Surrogate-model predictions

Q: What does ML-estimated r2SCAN+rVV10 give for pyrochlore Bi2Ir2O7(110) on monoclinic ScTaO4(110) (remark: this method failed a lab check: work of separation)?
A: The work of separation is 2.29 J/m².

Task: estimate the ML-estimated r2SCAN+rVV10 result for hexagonal ScTe(10-10) on trigonal La2O2S(0001) (remark: this method failed a lab check: work of separation).
Answer: work of separation 0.67 J/m²